Neural-network predictions.

With ML-DFT-r2SCAN, we obtain for the In–Li exchange defect in LiMgPtIn (space group No. 216) (charge: 0) an E_f (close antisite pair) of 0.74 eV.

With ML-DFT-r2SCAN, we obtain for the O–Na exchange defect in titanite-type NaTiO(PO4) (charge: 0) an E_f (close antisite pair) of 4.52 eV.

With ML-DFT-r2SCAN, we obtain for the Ir–Si exchange defect in Ti6Al2Fe5SiIr (space group No. 8) (charge: 0) an E_f (close antisite pair) of 0.60 eV.

With ML-DFT-r2SCAN, we obtain for the Ni–Mo exchange defect in Mo3Ni (space group No. 223) (charge: 0) an E_f (close antisite pair) of 0.92 eV.